# A fitted model's guesses for materials that may not exist

Q: What does ML-DFT-r2SCAN give for the (10-1) surface of Al3Zn3Cu3Ag2Mo (P1)?
A: The E<sub>vac</sub> − E<sub>F</sub> is 4.4 eV.

Q: What does ML-DFT-HSE06 give for C15H20BrNO3 (P21)?
A: The estimated bandgap is 4.9 eV.

Task: estimate the ML-DFT-r2SCAN result for Sr/V site exchange in Sr<sub>2</sub>V<sub>3</sub>O<sub>9</sub> (P2<sub>1</sub>/c) (charge: 0).
Answer: swap energy ΔE<sub>swap</sub> for two nearby atoms 3.8 eV

Q: What does an ML model of a dielectric-dependent hybrid + spin-orbit coupling give for the β-(Al<sub>0.25</sub>Ga<sub>0.75</sub>)<sub>2</sub>O<sub>3</sub>/β-Al<sub>1.25</sub>In<sub>0.25</sub>Ga<sub>0.5</sub>O<sub>3</sub> heterojunction (substrate: β-Al<sub>0.25</sub>Ga<sub>1.75</sub>O<sub>3</sub>(001)) (remark: this method failed a lab check)?
A: The valence-band offset (β-Al<sub>0.5</sub>Ga<sub>1.5</sub>O<sub>3</sub> minus β-Al<sub>1.25</sub>In<sub>0.25</sub>Ga<sub>0.5</sub>O<sub>3</sub>) is 0.2 eV.

Q: What does ML-r2SCAN+rVV10 give for the monolayer ZrSe<sub>2</sub>/As(0001) interface?
A: The unrelaxed work of separation W<sub>sep</sub> is 0.3 J m⁻².

Task: estimate the ML-r2SCAN+rVV10 result for the monolayer phosphorene/Rh(100) interface.
Answer: unrelaxed work of separation W<sub>sep</sub> 4.8 J m⁻²

Task: estimate the ML-DFT-HSE06 result for Ca4HfN4 (P-1).
Answer: estimated bandgap 2.3 eV

Task: estimate the ML-r2SCAN+rVV10 with HSE06 band edges result for Sn on Sb's site in Ba2GeSb4S10 (P42/mbc) (in the growth that favours it most) (remark: further charges may be stable).
Answer: formation energy with the Fermi level at midgap 0.3 eV

Task: estimate the ML-DFT-r2SCAN result for Ti<sub>5</sub>Ge<sub>3</sub> on top of InGaAs<sub>2</sub>(110).
Answer: interfacial energy 0.5 J m⁻²

Task: estimate the ML-r2SCAN+rVV10 result for the cubic FeRh(110)/orthorhombic ZrGeTe<sub>4</sub>(010) interface (remark: this method failed a lab check).
Answer: work of separation 1.4 J m⁻²

Task: estimate the ML-DFT-r2SCAN result for YGa<sub>2</sub> on top of In<sub>2</sub>AsP(110).
Answer: interfacial energy 0.1 J m⁻²

Q: What does ML-r2SCAN+rVV10 give for the Yb<sub>3</sub>RuO(221) surface (Pm-3m)?
A: The specific surface energy is 1.4 J m⁻².